Approximate values from a learned model

With ML-HSE06, we obtain for Se on Ag's site in Nd5AgSe8 (space group I-4) (remark: further charges may be stable; 4f levels left out) a (0/-1) charge transition level above the VBM of 0.90 eV.

Calculations on TiMnZn2Ni18Sn2 (space group P3) with ML-r²SCAN yield a plasma energy ħω_p of 2.65 eV.

With ML-r²SCAN, we obtain for Ce2Lu10Pt3Al2Si7O42 (space group P-3m1) a modulus of elasticity in shear of 92 GPa.

Calculations on a (11-20) slab of hexagonal RaGa$_2$O$_4$ (space group P6$_3$) with ML-r²SCAN yield an E$_{surf}$ of 1.13 J/m^2.

Calculations on the bcc Li (111)/tetragonal ZrO$_2$ (001) interface with ML-r²SCAN+rVV10 (remark: this method failed a lab check) yield a work of separation of 1.46 J/m^2.

Calculations on amorphous Co75W9Mo10B6 with ML-r²SCAN (remark: a learned potential made the glass; the modulus is about 15% above a fully relaxed glass's) yield a Young's modulus of 173 GPa.

With ML-r²SCAN, we obtain for a NbSn$_2$/α-Ga$_2$O$_3$ (11-20) Schottky contact an interfacial energy γ of -0.30 J/m^2.

With ML-r²SCAN+rVV10, we obtain for 59Lu$_2$O$_3$·26Al$_2$O$_3$·15P$_2$O$_5$ glass (remark: a learned potential made the glass) a Young's modulus of 110 GPa.

Calculations on orthorhombic Mg$_2$Rh$_3$Si (space group Cmmm) with ML-r²SCAN yield an intrinsic resistivity at 300 K of 4.9 micro-ohm cm.

Calculations on a-YO$_{1.29}$N$_{0.14}$/Si with ML-r²SCAN with hybrid band edges (remark: a learned potential made the glass; this method failed a lab check) yield a conduction band offset (CBO, Y$_1$O$_{1.29}$N$_{0.14}$ relative to Si) of 1.41 eV.

Calculations on the orthorhombic Ag$_3$Sn (001)/orthorhombic TiSi (110) interface with ML-r²SCAN+rVV10 (remark: this method failed a lab check) yield a work of separation of 1.79 J/m^2.

Calculations on the interface between Sr$_3$Ba and a-ZrO$_2$ with ML-r²SCAN (remark: a learned potential made the glass; this method failed a lab check) yield a gate electrode EWF of 3.54 eV.

Calculations on MgMnMo3F13 (space group Ia-3) with ML-r²SCAN+U yield an average electron effective mass of 3.2 mₑ.

Calculations on the monoclinic La$_2$Si$_2$O$_7$ (011)/tetragonal Sr$_2$ZnN$_2$ (001) interface, coincidence cell 3 with ML-r²SCAN+rVV10 (remark: this method failed a lab check) yield a work of separation of 1.28 J/m^2.

Calculations on a N substitutional on Se in monoclinic GeSiSe$_3$ (space group C2/m) with ML-HSE06 (remark: further charges may be stable) yield a (0/-1) charge transition level above the VBM of 0.24 eV.

Calculations on amorphous Si80Zr20 oxynitride with 75% N with ML-r²SCAN (remark: a learned potential made the glass) yield a static dielectric constant of 10.9.

Calculations on a (100) slab of cubic MgSn (space group Fm-3m) with ML-r²SCAN yield a DFT-r2SCAN adsorption energy of atomic oxygen of -0.91 eV.

Calculations on Ca2MgSi2O7 (space group P21/c) with ML-r²SCAN (remark: without LO-TO splitting) yield a highest-frequency Γ mode without LO–TO splitting of 1052 1/cm.

Calculations on a (131) slab of orthorhombic ZrAu$_2$AsP (space group Pmm2) with ML-r²SCAN yield a DFT-r2SCAN adsorption energy of atomic oxygen of -0.59 eV.

With ML-r²SCAN, we obtain for tetragonal La$_2$Ge$_4$As$_2$Ru$_2$Pt$_3$ (space group P-4m2) a plasma energy ħω_p of 3.47 eV.

With ML-r²SCAN+rVV10, we obtain for the cubic LiCl (100)/cubic KZnF$_3$ (100) interface (remark: this method failed a lab check) a work of separation of 0.67 J/m^2.

Calculations on triclinic La$_3$CuAg$_6$Rh$_6$F$_{45}$ (space group P-1) with ML-r²SCAN yield an E$_f$ of -2.15 eV per atom.

Calculations on orthorhombic CoNiGe$_2$ (space group Pmn2$_1$) with ML-r²SCAN yield an incompressibility of 156 GPa.

With ML-r²SCAN+rVV10, we obtain for hexagonal C$_3$H$_{16}$F$_7$N (space group P6$_3$) an average electron effective mass of 0.80 mₑ.